ML-DFT-r2SCAN predicts that CsRbMg4Ag2F12 (space group #2) has a formation energy per atom of -3.15 eV atom⁻¹.

ML-DFT-r2SCAN gives amorphous Te53Ge24Sb23 (remark: a learned potential made the glass) a static relative permittivity of 41.2.

ML-r2SCAN, quasi-harmonic to first order predicts that magnesium peroxide (space group #60) has a direction-averaged linear expansion coefficient α_L(300 K) computed with the r2SCAN functional of 8.7 ppm/K.

ML-DFT-HSE06 predicts that substitutional oxygen on the arsenic site in MgSnAs2 (space group #122) (remark: further charges may be stable) has a (0/+1) donor level above the valence band of 0.40 eV.

ML-r2SCAN+rVV10 with HSE06 band edges predicts that the LaVO4(010) (P2_1/c)/SiC(110) (F-43m) heterojunction has a valence band discontinuity ΔE_v (positive if higher in LaVO4) of -2.85 eV.

ML-DFT-r2SCAN predicts that Al2SnSe4 (space group #66) has an estimated band gap E_g of 2.07 eV.

ML-DFT-r2SCAN gives Cs3MoO5 (space group #63) a CBM effective mass of 15.5 m₀.

ML-r2SCAN+U, with HSE06's ε∞ gives CaMnSi2O6 (space group C2/c) a static ε_r of 8.8.

ML-r2SCAN+rVV10 gives W3MoTe4Se4 (space group #187) an incompressibility of 47.2 GPa.

ML-DFT-r2SCAN predicts that the (112) surface of InAsO4 (space group I41/amd) (from the bulk band edges) has an ionization energy of 8.56 eV.

ML-r2SCAN+rVV10 gives the TaPd2Te2 bilayer (remark: this method failed a lab check) a work of adhesion (W_ad) of 0.374 J/m^2.

ML-DFT-PBEsol gives a (100)-oriented surface of plutonium monoselenide (space group #225) an E_surf of 0.71 J/m^2.

ML-r2SCAN+U predicts that K3FeO3 (space group #14) (evaluated at temperature T = 300 K) has an isotopically pure lattice thermal conductivity of 1.21 W/m-K.

ML-DFT-r2SCAN predicts that a (103)-oriented surface of Ca10Sm2Dy2Ge3O22 (space group #2) (remark: 4f levels left out) has an ionization energy of 4.73 eV.

ML-r2SCAN+rVV10 predicts that LiAl5Te8 (space group #111) has an estimated band gap E_g of 1.60 eV.

ML-r2SCAN+rVV10 gives amorphous GeO2-SnO2-SiO2-ZnO (molar ratio 65:24:7:4) (remark: a learned potential made the glass) a Young's modulus E of 62 GPa.